Learned estimates of DFT results for materials that may not exist (not first-principles results):

Task: estimate the ML-r2SCAN result for the Mg-Sc-Co-In compound MgSc4Co2In4 [P2/m, No. 10].
Answer: longitudinal sound speed 4.7 km/s

Q: What does ML-r2SCAN+U give for Ca2Mg3MnO8 (calcium magnesium manganese oxide) [P-1, No. 2]?
A: The longitudinal sound speed is 7.8 km/s.

Task: estimate the ML-r2SCAN result for CaBN [P4/nmm, No. 129].
Answer: longitudinal sound speed 8.1 km/s

Task: estimate the ML-r2SCAN result for Sc2Rh3Co2C4 [Fmmm].
Answer: longitudinal sound speed 6.6 km/s

Task: estimate the ML-r2SCAN result for TbNiZn [P-6m2].
Answer: longitudinal sound speed 3.8 km/s

Q: What does ML-r2SCAN+rVV10 give for Sc6Se5 (scandium selenide) [R3m, No. 160]?
A: The longitudinal sound speed is 5.3 km/s.

Q: What does ML-r2SCAN give for the Zn-Ag-La compound Zn6Ag5La [Immm, No. 71]?
A: The longitudinal sound speed is 3.7 km/s.

Task: estimate the ML-r2SCAN+rVV10 result for C22H17As [C2, No. 5].
Answer: longitudinal sound speed 3.3 km/s

Q: What does ML-r2SCAN give for Th2Mn3Pd3 [I41/amd]?
A: The longitudinal sound speed is 3.9 km/s.

Task: estimate the ML-r2SCAN result for Ga2Be4Ti2TaHf2 [C2, No. 5].
Answer: longitudinal sound speed 5.6 km/s

Task: estimate the ML-r2SCAN result for the Ba-Ni-Nb compound BaNi2Nb [R-3m, No. 166].
Answer: longitudinal sound speed 4.0 km/s

Q: What does ML-r2SCAN give for LuFeB2 (lutetium iron boride) [Pnma, No. 62]?
A: The longitudinal sound speed is 6.0 km/s.

Q: What does ML-r2SCAN give for LaAlMoO6 (lanthanum aluminum molybdenum oxide) [P312, No. 149]?
A: The longitudinal sound speed is 6.6 km/s.

Q: What does ML-r2SCAN give for YZr3Sn8 [R3m]?
A: The longitudinal sound speed is 4.5 km/s.

Q: What does ML-r2SCAN+rVV10 give for the Sc-V-Bi compound Sc8VBi5 [I-4, No. 82]?
A: The longitudinal sound speed is 4.0 km/s.

Q: What does ML-r2SCAN give for Sn7MoO16 (tin molybdenum oxide) [C2, No. 5]?
A: The longitudinal sound speed is 7.0 km/s.

Task: estimate the ML-r2SCAN result for ScLaCF2 [P3m1, No. 156].
Answer: longitudinal sound speed 6.3 km/s

Task: estimate the ML-r2SCAN result for Co2HfGe (cobalt hafnium germanide) [Fm-3m, No. 225].
Answer: longitudinal sound speed 5.2 km/s

Task: estimate the ML-r2SCAN result for Cs3MoO3F3 [R3].
Answer: longitudinal sound speed 3.0 km/s

Q: What does ML-r2SCAN+U give for Pb3TiO4 [P42/mbc]?
A: The longitudinal sound speed is 3.0 km/s.

Q: What does ML-r2SCAN give for Y6C3OSe2 [C2/m, No. 12]?
A: The longitudinal sound speed is 6.3 km/s.

Q: What does ML-r2SCAN give for the Sc-Ni-Rh compound Sc4NiRh3 [P4/mmm, No. 123]?
A: The longitudinal sound speed is 5.5 km/s.

Task: estimate the ML-r2SCAN result for MnPt3In2 [P-3m1].
Answer: longitudinal sound speed 3.6 km/s

Q: What does ML-r2SCAN give for La2ScC6 (lanthanum scandium carbide) [C2/m, No. 12]?
A: The longitudinal sound speed is 5.8 km/s.